ML-r2SCAN predicts that C7H19Cl2IrOP2 (space group Pc) has a stiffness matrix element C66 of 4.7 GPa.